Surrogate-model predictions

cubic ScRh3 (110)/cubic NdPt2 (110) stack | estimated r2SCAN+rVV10 | work of separation per unit area: 4.16 J m-2
hexagonal CuS (0001)/tetragonal TiAl (001) stack | estimated r2SCAN+rVV10 | work of separation per unit area: 5.5 J m-2
cubic ScRh3 (100)/hexagonal WC (10-10) stack | estimated r2SCAN+rVV10 | work of separation per unit area: 4.94 J m-2
cubic LuPd (110)/hexagonal SrPd5 (0001) stack | estimated r2SCAN+rVV10 | work of separation per unit area: 4.01 J m-2
tetragonal SrCu2O2 (101)/rhombohedral BaTiF6 (11-20) stack | estimated r2SCAN+rVV10 | work of separation per unit area: 0.61 J m-2
W (111) (Im-3m)/cubic YRh2 (100) stack | estimated r2SCAN+rVV10 | work of separation per unit area: 4.65 J m-2
orthorhombic SrSn (010)/cubic ThRh3 (111) stack | estimated r2SCAN+rVV10 | work of separation per unit area: 1.79 J m-2
hexagonal TaSi2 (10-11)/hexagonal MnSb (10-11) stack | estimated r2SCAN+rVV10 | work of separation per unit area: 2.45 J m-2
tetragonal Cu2CdGeTe4 (001)/cubic BaZrO3 (100) stack | estimated r2SCAN+rVV10 | work of separation per unit area: 0.84 J m-2
Tl (0001) bonded to ScPO4 (100) | estimated r2SCAN+rVV10 (remark: this method failed a lab check: a work of adhesion's change between two substrates) | interface separation energy: 0.45 J m-2
cubic AgBr (100)/orthorhombic Si2N2O (100) stack | estimated r2SCAN+rVV10 | work of separation per unit area: 0.96 J m-2
TiAl (101) bonded to Ca-terminated CaTiO3 (010) | estimated r2SCAN+rVV10 (remark: this method failed a lab check: a work of adhesion's change between two substrates) | interface separation energy: 1.11 J m-2
Pm-3m ZrIr3(110) on Pnnm Pd2B(110) | estimated r2SCAN+rVV10 | work of separation per unit area: 3.57 J m-2
cubic K (100)/monoclinic YTaO4 (001) stack | estimated r2SCAN+rVV10 (remark: this method failed a lab check: work of separation) | work of separation per unit area: 0.57 J m-2
cubic PrPt2 (100)/rhombohedral LaCuO3 (01-12) stack | estimated r2SCAN+rVV10 | work of separation per unit area: 5.64 J m-2
hexagonal TaB2 (10-12)/cubic Ca (100) stack | estimated r2SCAN+rVV10 | work of separation per unit area: 2.44 J m-2